Surrogate-model predictions

wurtzite ZnO, O monovacancy neighboring Be incorporated on the Zn sublattice (VO–BeZn) | ML-estimated HSE06 hybrid DFT | binding energy (positive if they attract) (Be_Zn(0) + v_O(+2) → Be_Zn–v_O(+2)) 0.64 eV
Ge-I, interstitial O atom neighboring an interstitial K atom (Oᵢ–Kᵢ) | ML-predicted HSE06 hybrid DFT | binding energy (positive if they attract) (between neutral defects) 0.39 eV